Task: estimate the ML-r²SCAN result for Ca<sub>3</sub>Ni<sub>4</sub>Sc<sub>4</sub> [I-43m].
Answer: modulus of elasticity 55 GPa

Task: estimate the ML-r2SCAN+U result for Fe<sub>2</sub>Ge<sub>3</sub>Te<sub>8</sub> [C2/m].
Answer: modulus of elasticity 33.5 GPa

Task: estimate the ML-GGA-PBEsol result for Ni<sub>3</sub>MgAl [Cmcm].
Answer: modulus of elasticity 158 GPa

Task: estimate the ML-r²SCAN result for Ta<sub>3</sub>O [R-3].
Answer: modulus of elasticity 260 GPa

Task: estimate the ML-r2SCAN+rVV10 result for SrSc2Tl3BiSe8 [Cc].
Answer: modulus of elasticity 51 GPa

Task: estimate the ML-r2SCAN+rVV10 result for BaRhPtBi<sub>2</sub> [P2<sub>1</sub>/m].
Answer: modulus of elasticity 66 GPa

Q: What does ML-r²SCAN give for Mn<sub>8</sub>Zn<sub>4</sub>FeNi<sub>12</sub> [I-42m]?
A: The modulus of elasticity is 189 GPa.

Task: estimate the ML-r²SCAN result for Mg3Ni2Zn2P4 [P-3m1].
Answer: modulus of elasticity 117 GPa